Surrogate-model predictions

[ML-predicted r2SCAN+rVV10] Ni₃N (11-21)/Ir (111) stack: work of separation = 4.6 J/m²
[ML-predicted r2SCAN+rVV10] Sn-terminated Ti₂SnC (0001) (211 MAX type) with a Li (110) overlayer (remark: this method has passed no lab check, and failed one on pairs that react): work of separation = 2.3 J/m²
[ML-predicted r2SCAN+rVV10] Fe₂B (101)/Re (0001) stack: work of separation = 4.5 J/m²
[ML-predicted r2SCAN+rVV10] ScB₁₂ (100)/Ag₂O₃ (010) stack (remark: this method failed a lab check: work of separation): work of separation = 6.9 J/m²
[ML-predicted r2SCAN+rVV10] Ca₂Ge (001)/Rb₂S₃ (110) stack: work of separation = 1 J/m²
[ML-predicted r2SCAN+rVV10] Mo₃Ge (100)/tetragonal MoO₂ (001) stack: work of separation = 3.3 J/m²
[ML-predicted r2SCAN+rVV10] RhTe (10-11)/Ir (111) stack: work of separation = 2.3 J/m²
[ML-predicted r2SCAN+rVV10] Pm-3m BaMoO3(111) on P-3m1 HfTe2(0001): work of separation = 1 J/m²
[ML-predicted r2SCAN+rVV10] ScPd₃ (110)/cubic La (111) stack: work of separation = 3.6 J/m²
[ML-predicted r2SCAN+rVV10] Ni (111)/hexagonal CdSe (0001)A stack (remark: this method failed a lab check: work of separation): work of separation = 1.7 J/m²
[ML-predicted r2SCAN+rVV10] Pm-3m RbCaF3(110) on I-42d CuAlSe2(110): work of separation = 1 J/m²
[ML-predicted r2SCAN+rVV10] Mo₅Ge₃ (100)/WSi₂ (001) stack: work of separation = 2.7 J/m²
[ML-predicted r2SCAN+rVV10] Mo₃Si (100)/ScSe (100) stack: work of separation = 2 J/m²
[ML-predicted r2SCAN+rVV10] NdGa₂ (0001)/TaIrTe₄ (001) stack: work of separation = 1.5 J/m²
[ML-predicted r2SCAN+rVV10] Pn-3m Ag2O(110) on Fm-3m CaTe(100): work of separation = 1.2 J/m²
[ML-predicted r2SCAN+rVV10] Immm V3B4(110) on Fm-3m Ir2P(110): work of separation = 4.2 J/m²
[ML-predicted r2SCAN+rVV10] KMgH₃ (110)/YSF (10-10) stack: work of separation = 0.7 J/m²
[ML-predicted r2SCAN+rVV10] Fm-3m ScS(100) on P6/mmm MgB2(0001): work of separation = 3.1 J/m²
[ML-predicted r2SCAN+rVV10] Fddd TiSi2(010) on P4/nmm ThOSe(001) (remark: this method failed a lab check: work of separation): work of separation = 1 J/m²
[ML-predicted r2SCAN+rVV10] Fm-3m CaTe(100) on Fm-3m MnO(100): work of separation = 0.6 J/m²
[ML-predicted r2SCAN+rVV10] C (110) (diamond structure) with a Cu (001) overlayer (remark: this method failed its lab check): work of separation = 3.3 J/m²
[ML-predicted r2SCAN+rVV10] Fd-3m Si(100) on Fddd RuGa2(111): work of separation = 2 J/m²
[ML-predicted r2SCAN+rVV10] Fm-3m Ac(111) on Pm-3m ScPt3(110): work of separation = 4.3 J/m²
[ML-predicted r2SCAN+rVV10] Y₃Ge₄ (001)/W₂B (101) stack: work of separation = 3.7 J/m²